Surrogate-model predictions

[ML-r2SCAN meta-GGA] inverse perovskite Sc3AlN: bulk resistivity at room temperature = 21 μΩ·cm
[ML-GGA-PBEsol] Th21Mn3Si2B6 in Fm-3m: bulk resistivity at room temperature = 174 μΩ·cm
[ML-r2SCAN meta-GGA] orthorhombic ScMoMn in #74: bulk resistivity at room temperature = 41 μΩ·cm
[ML-r2SCAN meta-GGA] BaTa5Bi2IrPd4 in P4/mmm: bulk resistivity at room temperature = 45 μΩ·cm
[ML-r2SCAN meta-GGA] Hf4Al9Zn3Cu2Pd6 in C2/m: bulk resistivity at room temperature = 29 μΩ·cm
[ML-r2SCAN meta-GGA] orthorhombic La3P2S in #71: bulk resistivity at room temperature = 19 μΩ·cm
[ML-PBEsol + spin-orbit coupling] orthorhombic SiY2N in #65: bulk resistivity at room temperature = 49 μΩ·cm
[ML-r2SCAN meta-GGA] orthorhombic RbMnZrS3 in #63: bulk resistivity at room temperature = 120 μΩ·cm
[ML-r2SCAN meta-GGA] orthorhombic La3AgN in #63: bulk resistivity at room temperature = 138 μΩ·cm
[ML-r2SCAN meta-GGA] orthorhombic Zr6Ga3CN2 in #44: bulk resistivity at room temperature = 59 μΩ·cm
[ML-GGA-PBEsol] tetragonal Zr22GeBi12Sb in #129: bulk resistivity at room temperature = 57 μΩ·cm
[ML-PBEsol + spin-orbit coupling] orthorhombic B3SbSe2 in #71: bulk resistivity at room temperature = 20 μΩ·cm